* orthorhombic LaP2O9I (Pbcm, No. 57), V_O: ML-r2SCAN with HSE06 band edges (remark: further charges may be stable) (+/0) defect level above the top of the valence band 1.72 eV
* P6_3/mmc MoTe2 (0001) covered by F-43m ZnSe (110): ML-r2SCAN+rVV10 (remark: this method failed a lab check) work of separation per unit area 0.25 J/m2
* tetragonal TiAl2Sn intermetallic (I4/mmm, No. 139): ML-r2SCAN+rVV10 estimated band gap E_g 0.00 eV
* orthorhombic NbSr2O3N (Cmcm, No. 63): ML-r2SCAN E_f -2.70 eV/atom
* amorphous Y56S44 oxide: ML-HSE06 (remark: a learned potential made the glass) estimated gap with tail states 5.59 eV
* hexagonal barium indium niobium nitride (BaInNb2N5) (P6_3/mmc, No. 194), Mg_N, growth conditions giving the lowest defect formation energy: ML-r2SCAN with HSE06 band edges (remark: further charges may be stable) formation energy (E_F = E_g/2) 2.36 eV
* amorphous HfAlLaScON (16.4 at.% Hf, 9 at.% Al, 7 at.% La, 6.7 at.% Sc, 48.7 at.% O and 12.2 at.% N): ML-r2SCAN (remark: a learned potential made the glass) static k value 19.6
* orthorhombic TiCuCsSeS2 (Cmc2_1, No. 36): ML-r2SCAN static dielectric constant 27.8
* amorphous Ga71Zn29 oxide: ML-r2SCAN (remark: a learned potential made the glass) static k value 11.6
* rhombohedral Nb (R-3m, No. 166), isolated Ca solute atom: ML-r2SCAN+rVV10 heat of solution ΔH_sol from the pure element 2.21 eV
* tetragonal yttrium lithium telluride (Y5Li2Te) (P4_2/mmc, No. 131), Li/Te site exchange, charge: 0: ML-r2SCAN energy cost of swapping two nearby atoms 0.87 eV
* P-3m1 Cs2PtC2(11-20) on P4/mmm Ca3BN3(110): ML-r2SCAN+rVV10 with HSE06 band edges valence-band offset (film minus the substrate) -0.32 eV